Estimates, from a fitted model

# ML-estimated band gap [eV]; ML-estimated low-frequency dielectric constant
EuGa3Te6: 1.1 14.2
Cd0.99Ni0.01S: 2.5 8.7
Si0.9Ge0.1O2: 7.7 4.85
K2Mg3S4: 4.3 8.9
ZnSc2Te4: 0.59 16.2
ZnTeMo0.4W0.6O6: 3.6 17.4
MgNa2GeTe4: 1.3 15.2
H0.6F1.4: 5.9 3.52